compound & symmetry & theory & states at the Fermi level [per eV per atom] \\
\hline
La$_{2}$ZnGe & R3m & ML-r²SCAN+rVV10 & 0.407 \\
Sr$_{2}$Pt$_{3}$AuGa$_{4}$ & P$\bar{4}$m2 & ML-r²SCAN & 0.476 \\
Ti$_{5}$AuIn$_{2}$ & I4/mcm & ML-r²SCAN & 0.591 \\
ZrSc$_{2}$TaGaCoSn & Pmm2 & ML-r²SCAN & 0.549 \\
Ta$_{3}$Zn$_{12}$Cr$_{2}$Bi & P2/m & ML-r²SCAN & 0.307 \\
Sr$_{3}$Zn$_{2}$Ge$_{2}$ & C2/m & ML-r²SCAN & 0.483 \\
K$_{4}$Cu$_{3}$Br$_{10}$ & I4/mmm & ML-r²SCAN+U+rVV10 & 0.238 \\
Sc4TaC4 & R-3m & ML-r²SCAN & 0.270 \\
RhCr$_{3}$S$_{6}$ & P6$_{3}$22 & ML-r²SCAN & 0.205 \\
Sc$_{2}$Ag$_{3}$Sb$_{3}$ & Amm2 & ML-r²SCAN+rVV10 & 0.247 \\
HfCu6Zn6 & Immm & ML-r²SCAN & 0.390 \\
Pt$_{8}$Ge$_{2}$As & Immm & ML-r²SCAN & 0.316 \\
Y$_{3}$Sc$_{9}$Al$_{27}$Ag$_{4}$ & P$\bar{1}$ & ML-r²SCAN & 0.388 \\
Sc$_{2}$TiPt$_{9}$ & P4/mmm & ML-r²SCAN & 0.556 \\
CaAu12Pt3 & P4/mmm & ML-r²SCAN & 0.330 \\
zinc monoarsenide & I4$_{1}$md & ML-r²SCAN & 0.202 \\
W$_{4}$Ni$_{3}$Cr & P4/mmm & ML-r²SCAN & 0.563 \\
Cu$_{4}$ZnO$_{3}$ & P2/m & ML-r²SCAN & 0.106 \\
La$_{4}$Al$_{6}$Cu$_{2}$Si & C2/m & ML-r²SCAN & 0.540 \\
V$_{3}$CrIr$_{12}$ & P4/mmm & ML-r²SCAN & 0.634 \\
Mg$_{2}$MnAu & P4/mmm & ML-r²SCAN & 0.365 \\
NbMo$_{2}$Al & P4$_{1}$22 & ML-r²SCAN & 0.477 \\
Ba$_{6}$Mg$_{3}$In$_{2}$Ga$_{4}$ & I4/mmm & ML-r²SCAN & 0.482 \\
Mg2Co13As10 & P-6m2 & ML-r²SCAN & 0.382 \\